orthorhombic Hf2N2S in Immm, Cl_{S} center | ML-r2SCAN with HSE06 band edges (remark: further charges may be stable) | (0/+1) defect level above the top of the valence band 2.79 eV
melt-quenched amorphous Si0.51Y0.27Ta0.22OxNy (N/(N+O) = 0.3) | ML-DFT (r2SCAN) (remark: a learned potential made the glass) | formation energy per atom (ΔEf) -2.54 eV per atom